Tl2O2Te (I4/mmm) | ML-r2SCAN shifted to the HSE06 gap | refractive index at 589 nm (along c): 3.39
Ca2Pt4In5 (Fmmm) | ML-r2SCAN | mean interband ε2 from 800 to 2500 nm: 36.6
K3GaP2H11 (P-6) | ML-HSE06 | estimated least direct gap: 4.50 eV
Co3Pt (P63/mmc) | ML-r2SCAN | volume: 11.9 Å³ per atom
Ag2AuAsSe4 (I-4) | ML-r2SCAN+rVV10 | reflectance (650 nm): 30.6 %
cesium iodate (CsIO3) (R3) | ML-HSE06 | birefringence: 0.069
Pt6In5B2 (P-62m) | ML-r2SCAN | elastic constant (C44): 48.4 GPa
RhP3O9 (Cc) | ML-r2SCAN shifted to the HSE06 gap | efficiency of an ideal solar cell 0.5 μm thick by direct absorption: 0.0 %
Zn3V2O8 (P21/c), at 300 K | ML-r2SCAN | median lifetime (heat carriers): 4.6 ps
Br2B2S5 (Pnma) | ML-r2SCAN | elastic constant (C44): 6.2 GPa
Cs2LiCrI6 (P-3m1) | ML-r2SCAN+rVV10 shifted to the HSE06 gap | birefringence at 589 nm: 0.074
ZrTa2W (Immm) | ML-r2SCAN | lowest plasmon: 20.0 eV